{"formula": "non-crystalline Si0.87Hf0.07Al0.06O1.29N0.45", "xc": "ML-r2SCAN+rVV10", "remark": "a learned potential made the glass", "formation energy per atom [eV/atom]": -2.4}
{"formula": "non-crystalline SiO2–P2O5–ZrO2 (73.4 mol% SiO2, 18.3 mol% P2O5, 8.3 mol% ZrO2)", "xc": "ML-r2SCAN+rVV10", "remark": "a learned potential made the glass", "formation energy per atom [eV/atom]": -2.8}
{"formula": "non-crystalline MgO–ZnO–La2O3–Nb2O5 (57.1 mol% MgO, 28.6 mol% ZnO, 9.1 mol% La2O3, 5.1 mol% Nb2O5)", "xc": "ML-r2SCAN+rVV10", "remark": "a learned potential made the glass", "formation energy per atom [eV/atom]": -2.7}
{"formula": "non-crystalline B2O3–P2O5–SiO2 (56.2 mol% B2O3, 22.3 mol% P2O5, 21.4 mol% SiO2)", "xc": "ML-r2SCAN+rVV10", "remark": "a learned potential made the glass", "formation energy per atom [eV/atom]": -2.5}
{"formula": "non-crystalline B0.75Si0.25O0.81N0.54", "xc": "ML-r2SCAN+rVV10", "remark": "a learned potential made the glass", "formation energy per atom [eV/atom]": -1.9}
{"formula": "amorphous Ta72Sr28 oxide", "xc": "ML-r2SCAN+rVV10", "remark": "a learned potential made the glass", "formation energy per atom [eV/atom]": -3.2}
{"formula": "non-crystalline SiO2–HfO2–Al2O3 (58.4 mol% SiO2, 29.2 mol% HfO2, 12.4 mol% Al2O3)", "xc": "ML-r2SCAN+rVV10", "remark": "a learned potential made the glass", "formation energy per atom [eV/atom]": -3.2}
{"formula": "non-crystalline Sb55S25Ga12Ge8", "xc": "ML-r2SCAN+rVV10", "remark": "a learned potential made the glass", "formation energy per atom [eV/atom]": -0.1}